Formula  Space group  Theory  Result
barium calcium tungsten oxide  R-3  ML-DFT (r2SCAN)  SOC-corrected formation energy -3.09 eV per atom
Ge4SbSc6Si2Te5  P-4m2  ML-r²SCAN+rVV10  predicted band gap with SOC 0.00 eV
MoO5Zn2  C2  ML-r²SCAN shifted to the HSE06 gap  theoretical maximum power conversion efficiency of a 0.5 μm thick solar cell from direct absorption 0.3 %
AuFe8Sr3  R-3m  ML-DFT (r2SCAN)  reflectance at a wavelength of 650 nm 55.8 %
Ag3RuZn12  P4/mmm  ML-DFT (r2SCAN)  plasmonic figure of merit −ε′/ε″ at 633 nm 0.55
CCrGaV  P6_3mc  ML-DFT (r2SCAN)  single-crystal elastic constant C44 132.1 GPa
Ba2CrMn2O9  P-1  ML-r²SCAN+U and HSE06  infrared intensity I_IR of the strongest IR-active phonon 2320 km/mol
As3Fe2Na2Nb  P4/nmm  ML-DFT-PBEsol  FM stabilisation energy against the most favourable competing order -11 meV per magnetic atom